Surrogate-model predictions

wurtzite AlN, Br on the N site paired with Ge substituting for Al / ML-predicted HSE06 / energy released by the reaction Br_N(+2) + Ge_Al(+1) → Br_N–Ge_Al(+3): -1.33 eV
HfZrO4 in Pc, 1NN complex of interstitial Na with substitutional Ta on the Hf site, an ordered alloy / ML-HSE06 / defect-pair binding energy for Ta_Hf(-3) + Na_i(-1) → Ta_Hf–Na_i(-4): 0.91 eV
3C-SiC in F-43m, Mg on C's site next to Sn on Si's site / surrogate HSE06 / complex binding energy for total charge -2: -0.02 eV
germanium, first-neighbour pair formed by the Na interstitial and a single F interstitial / ML-HSE06 / binding energy for E_F pinned at mid-gap: 0.53 eV
rhombohedral LaAlO3, first-neighbour pair formed by Zn substituting for La and substitutional Sr on the La site / surrogate HSE06 / binding energy for E_F pinned at the conduction band's bottom: -0.29 eV
β-Si3N4, C_Si-Fe_i pair / ML-predicted HSE06 (remark: shallow levels aren't counted) / thermodynamic charge transition level (+1/0) from the valence band: 2.64 eV
HfSiO4 in I41/amd, Re_Si-F_i pair / estimated HSE06 / binding energy associated with Re_Si(-3) + F_i(-1) → Re_Si–F_i(-4): -0.43 eV
monoclinic ZrO2 in P21/c, substitutional Ga on the Zr site with a vacancy on the Zr sublattice as its nearest neighbour / ML-estimated HSE06 (remark: shallow levels aren't counted) / -1/-3 charge-state transition energy above the VBM: 2.08 eV